Mg7HfN6 (Pbcn) by ML-r2SCAN => electron effective mass 0.30 mₑ
V$_{10}$H$_8$ClS$_3$O$_2$Sr (P$\bar{1}$) by ML-r2SCAN+rVV10 => electron effective mass 5.9 mₑ